Estimates for ideal, clean interfaces

| compound | functional | remark | result |
|---|---|---|---|
| Fm-3m Yb(111) on P4/mbm Hf3Ge2(110) | ML-predicted r²SCAN+rVV10 | - | work of interfacial separation 2.71 J/m² |
| CsCl-type ErMg(100) with a H-phase Ti2AlN(0001) overlayer | ML-predicted r²SCAN+rVV10 | - | work of interfacial separation 3.02 J/m² |
| orthorhombic IrSi(101) with a tetragonal Zr2Si(101) overlayer | ML-predicted r²SCAN+rVV10 | - | work of interfacial separation 3.67 J/m² |
| tetragonal K2HgO2(001) with a hexagonal WSe2(0001) overlayer | ML-predicted r²SCAN+rVV10 | - | work of interfacial separation 0.26 J/m² |
| hexagonal InGaO3(10-10) with a tetragonal Hf2Ge(101) overlayer | ML-predicted r²SCAN+rVV10 | this method failed a lab check: work of separation | work of interfacial separation 2.6 J/m² |
| Pt(001)/polar orthorhombic hafnia-structured HfO2(100) | ML-predicted r²SCAN+rVV10 | this method failed a lab check: a work of adhesion's change between two substrates | work of separation (WoS) 1.48 J/m² |
| R-3m Y2C(0001) on C2/m ZnV2O6(001) | ML-predicted r²SCAN+rVV10 | this method failed a lab check: work of separation | work of interfacial separation 3.07 J/m² |
| tetragonal AgAlS2(110) with an orthorhombic HfSi(110) overlayer | ML-predicted r²SCAN+rVV10 | this method failed a lab check: work of separation | work of interfacial separation 1.45 J/m² |
| α-Ga(100) with a face-centered cubic Pb(110) overlayer | ML-predicted r²SCAN+rVV10 | - | work of interfacial separation 1.04 J/m² |
| B2 NdZn(100) with a cubic Ir(100) overlayer | ML-predicted r²SCAN+rVV10 | - | work of interfacial separation 4.72 J/m² |
| tetragonal GeO2(110) with a cubic Ir3Ge7(110) overlayer | ML-predicted r²SCAN+rVV10 | this method failed a lab check: work of separation | work of interfacial separation 1.05 J/m² |
| hexagonal CaAgAs(10-10) with a hexagonal Be(10-11) overlayer | ML-predicted r²SCAN+rVV10 | this method failed a lab check: work of separation | work of interfacial separation 1.97 J/m² |
| stannite-type Ag2ZnSnS4(001) with an orthorhombic Pd3Te2(010) overlayer | ML-predicted r²SCAN+rVV10 | this method failed a lab check: work of separation | work of interfacial separation 0.95 J/m² |
| orthorhombic ZrPtGe(001) with a cubic Co2MnSi(111) overlayer | ML-predicted r²SCAN+rVV10 | - | work of interfacial separation 4.46 J/m² |
| Fd-3m PrPt2(110) on P6/mmm MgB2(0001) | ML-predicted r²SCAN+rVV10 | - | work of interfacial separation 4.05 J/m² |
| α-GaF3(01-12) with a hexagonal Mg(10-10) overlayer | ML-predicted r²SCAN+rVV10 | this method failed a lab check: work of separation | work of interfacial separation 2.12 J/m² |
| tetragonal VNi3(101) with a L12 VRh3(110) overlayer | ML-predicted r²SCAN+rVV10 | - | work of interfacial separation 5.4 J/m² |
| hexagonal AlN(10-10) with a tetragonal MoB(001) overlayer | ML-predicted r²SCAN+rVV10 | this method failed a lab check: work of separation | work of interfacial separation 2.24 J/m² |
| tetragonal KInTe2(110) with a rhombohedral Pt3Te4(0001) overlayer | ML-predicted r²SCAN+rVV10 | this method failed a lab check: work of separation | work of interfacial separation 0.32 J/m² |
| Ca(111) on LaGaO3(100) (orthorhombic perovskite structure) | ML-predicted r²SCAN+rVV10 | this method failed a lab check: a work of adhesion's change between two substrates | work of separation (WoS) 2.01 J/m² |
| cubic LuMg(110) with a cubic BaNbO3(110) overlayer | ML-predicted r²SCAN+rVV10 | - | work of interfacial separation 2.05 J/m² |
| Pm-3m FeNi3(100) on C2/m BiSe2(100) | ML-predicted r²SCAN+rVV10 | this method failed a lab check: work of separation | work of interfacial separation 2.69 J/m² |
| tetragonal ZrSiS(001) with a cubic YPd3(100) overlayer | ML-predicted r²SCAN+rVV10 | - | work of interfacial separation 1.68 J/m² |
| orthorhombic PtGe(011) with a cubic Mo3Ge(111) overlayer | ML-predicted r²SCAN+rVV10 | - | work of interfacial separation 3.58 J/m² |